Approximate values from a learned model (not first-principles results)

| compound | theory | remark | result |
|---|---|---|---|
| interface of InGaAs (81.25% In) with InAsP (75% P), coherently strained to (001)-oriented InP | ML-HSE06 + spin-orbit coupling | this method failed a lab check | conduction band offset E_c(InAs0.25P0.75) − E_c(In0.8125Ga0.1875As) 0.32 eV |
| interface of InGaAs (43.75% In) with SiGe (75% Ge), coherently strained to (001)-oriented Si0.75Ge0.25 | ML-HSE06 + spin-orbit coupling | this method failed a lab check | conduction band offset E_c(Si0.25Ge0.75) − E_c(In0.4375Ga0.5625As) 0.26 eV |